# Estimates from a network trained on simulations for known or invented materials (not calculations)

With ML-r2SCAN, we obtain for Sc5O10Te2Cl3 (C2/m) a m_e* of 1.61 m_e.
With ML-r²SCAN+rVV10, we obtain for HgFr2Cl4 (Pnma) a m_e* of 0.60 m_e.
Calculations on FeSr4AsO8 (C2/m) with ML-r²SCAN+U yield a m_e* of 4.7 m_e.
Calculations on Pt3HfO6 (R-3) with ML-r²SCAN+U yield a m_e* of 2.19 m_e.
With ML-r2SCAN, we obtain for CaZnIrO5 (C2/c) a m_e* of 1.46 m_e.
Calculations on BaYO4B (C2) with ML-r2SCAN yield a m_e* of 0.67 m_e.
Calculations on ScF3 (Fd-3m) with ML-r²SCAN+U yield a m_e* of 3.8 m_e.
With ML-r²SCAN+rVV10, we obtain for Tl3GeAs3 (P-1) a m_e* of 0.35 m_e.
With ML-r²SCAN+U, we obtain for MgVC2O6 (R-3) a m_e* of 3.4 m_e.
Calculations on AgLaSrTeSe2 (Cmcm) with ML-r²SCAN+rVV10 yield a m_e* of 0.92 m_e.
With ML-r2SCAN, we obtain for Li2Mg3(SeO4)3(OH)2·4H2O (Cmc21) a m_e* of 0.63 m_e.
Calculations on RbNa2TeCl (Cmcm) with ML-r²SCAN+rVV10 yield a m_e* of 0.31 m_e.
Calculations on BeInAsTe (R3m) with ML-r²SCAN+rVV10 yield a m_e* of 0.143 m_e.
With ML-r2SCAN, we obtain for Na2Si2O5 (Cmcm) a m_e* of 0.50 m_e.
With ML-r²SCAN+rVV10, we obtain for U4Eu3Ca9Ba8Te6Se18 (C2) a m_e* of 0.91 m_e.
Calculations on Pb15Zr16O48Te (P1) with ML-r²SCAN, without spin-orbit coupling, over all directions yield a m_e* of 0.86 m_e.
With ML-r2SCAN, we obtain for MgCuAg2F6 (P21/c) a m_e* of 20.5 m_e.
Calculations on Ag3RuCl6 (P21/c) with ML-r²SCAN+rVV10 yield a m_e* of 8.7 m_e.
With ML-r²SCAN+rVV10, we obtain for C4H6CdClN2O4As (P-1) a m_e* of 5.8 m_e.
Calculations on TaSc3Ba2O9 (P1) with ML-r2SCAN yield a m_e* of 1.46 m_e.
With ML-r²SCAN+rVV10, we obtain for Ca7SCl12 (R-3) a m_e* of 1.13 m_e.
Calculations on Ba5(AsO4)3S (P21/m) with ML-r2SCAN yield a m_e* of 7.0 m_e.
With ML-r²SCAN+rVV10, we obtain for CaSr2P2 (Ibam) a m_e* of 0.49 m_e.
With ML-r²SCAN+rVV10, we obtain for Ba2BiAlSe5 (Cmc21) a m_e* of 0.48 m_e.
Calculations on RhNa4F7 (P3m1) with ML-r2SCAN yield a m_e* of 6.1 m_e.
Calculations on Cr2Sb2WO11 (P-6) with ML-r²SCAN+U yield a m_e* of 1.65 m_e.
With ML-r2SCAN, we obtain for Ir2Sr5O9 (P321) a m_e* of 10.3 m_e.
Calculations on LaRbFr2F6 (P21/c) with ML-r2SCAN yield a m_e* of 0.47 m_e.
With ML-r2SCAN, we obtain for BiLaCa2O6 (R-3) a m_e* of 0.79 m_e.
With ML-r²SCAN+rVV10, we obtain for CuSrSbSe3 (Cmcm) a m_e* of 0.31 m_e.
With ML-r²SCAN+U, we obtain for Ni2TeO6H2 (C2/c) a m_e* of 0.47 m_e.
Calculations on PdCl2 (Pnnm) with ML-r²SCAN+rVV10 yield a m_e* of 1.18 m_e.